monolayer PdS2 on RhTe2 was studied in ML-r²SCAN+rVV10, where its unrelaxed work of adhesion equals 0.32 J/m². the (111) Cs2TiTe3 surface [C2/m] was studied in ML-r²SCAN+rVV10, where its surface energy σ equals 0.23 J/m². Within ML-r2SCAN, the (100) surface of TlSe(SeH) [Pnma] is found to have a VBM depth below vacuum of 5.27 eV. Ho on InGaP2(001) was studied in ML-r2SCAN, where its interfacial energy σ equals -3.73 J/m². Within ML-r2SCAN, MgSc3In8Cu8 [P-62m] is found to have a shear modulus of 42.2 GPa. Within ML-r2SCAN, a neutral La vacancy (VLa) in La2Mg16Pd [R3m] (μ_La at the La-rich limit) is found to have an E_form of 2.92 eV. Within ML-r2SCAN, Ti3La on amorphous SiO2 (remark: a learned potential made the glass; this method failed a lab check) is found to have an effective workfunction Φ_eff of 3.16 eV. the (11-20) Ru4PdGa surface [P3m1] was studied in ML-RPBE, where its adsorption energy of CH3 calculated with the RPBE functional equals 0.56 eV. Within ML-r²SCAN+rVV10, amorphous Ta54Mo32B14 oxynitride with 42% N (remark: a learned potential made the glass) is found to have a density ρ of 7.13 g/cm³. Within ML-r²SCAN+rVV10 with HSE06 band edges, the Al (110)/Nd2Sn2O7 (011) [P21/c] contact, fit 3 (remark: this method failed a lab check; 4f levels left out) is found to have an n-type barrier height of 0.34 eV. YBiLi2O2S2 [P4mm] was studied in ML-r2SCAN, where its optical permittivity ε_opt equals 6.35. the (010) Y3Cu2 surface [Cmmm] was studied in ML-r2SCAN, where its adsorption energy of H2O calculated with the r²SCAN functional equals -0.93 eV. Within ML-HSE06 + spin-orbit coupling, a Si1−xGex (x = 0.15625)/Si1−xGex (x = 0.53125) heterostructure, (110) orientation, at the in-plane lattice constant of Ge (remark: this method failed a lab check) is found to have a conduction band offset E_c(second layer) − E_c(first layer) of 0.24 eV. Ca5Si3/ZnS (001) was studied in ML-r2SCAN, where its interfacial energy σ equals -1.58 J/m². Within ML-r2SCAN, the (100) YCr2GaC surface [Cmcm] is found to have a surface energy σ of 1.95 J/m². BeGeO3 [Pnma] was studied in ML-r2SCAN (remark: without LO-TO splitting), where its maximum zone-center phonon frequency (no LO-TO splitting) equals 921 1/cm. the (100) Y6Ga2O surface [Fm-3m] was studied in ML-PBEsol, where its surface energy σ equals 1.06 J/m². Within ML-r2SCAN, the ZrO2–crystalline MoTiC2 interface (remark: a learned potential made the glass; this method failed a lab check) is found to have an effective workfunction Φ_eff of 4.19 eV. Within ML-r²SCAN+rVV10, the (11-21) Ca6IrSb2 surface [P-62m] is found to have an E_vac − E_F of 2.88 eV. Ga3IrO6 [P21/m] was studied in ML-HSE06, where its estimated E_gap equals 2.29 eV. Within ML-r²SCAN+rVV10 with HSE06 band edges, a trigonal Pr2O3 (0001)/rhombohedral Al2O3 (0001) stack (remark: 4f levels left out) is found to have a valence band offset E_v(film) − E_v(substrate) of 0.79 eV. the Al2O3–largely disordered BeTi interface, with 7 interfacial O atoms per nm² was studied in ML-r2SCAN (remark: a learned potential made the glass; this method failed a lab check), where its effective workfunction Φ_eff equals 3.69 eV. Within ML-r2SCAN, the (331) surface of WGe2 [Fm-3m] is found to have an E_vac − E_F of 4.52 eV. Within ML-r2SCAN, NiAuAl2 [Fm-3m] is found to have a formation energy of -0.44 eV per atom. Within ML-r²SCAN+rVV10, C7H7AgINO2 [P21/c] is found to have a formation energy of -0.20 eV per atom. Within ML-r2SCAN, a neutral Zr vacancy (VZr) in YZr2SiNi2 [R-3m] (μ_Zr at the Zr-rich limit) is found to have an E_form of 2.39 eV. Within ML-r2SCAN, the (100) Ba4Cu2O7 surface [P21/c] is found to have a VBM depth below vacuum of 2.94 eV. La4AgAl [P4/mmm] was studied in ML-r2SCAN, where its unscreened plasma frequency equals 3.16 eV. A B dopant on a C site (BC) in Al5C3N [P63/mmc] was studied in ML-HSE06 (remark: further charges may be stable), where its (0/-) CTL above the VBM equals 0.25 eV. Within ML-r2SCAN, Ba7Li2Si3S57 [Fdd2] is found to have a shear modulus of 8.7 GPa. Within ML-r2SCAN, Sr6Al2In3SiGe3 [R-3m] is found to have an unscreened plasma frequency of 2.19 eV. the (100) BaMo2S3 surface [P-1] (from the bulk band edges) was studied in ML-HSE06, where its VBM depth below vacuum equals 3.79 eV.